Machine-learning estimates, not calculations

We ran estimated r²SCAN+rVV10 on R-3c IrF3(01-12) on R-3c Cr2O3(01-12) and found that its interface separation energy is 1.88 J m⁻².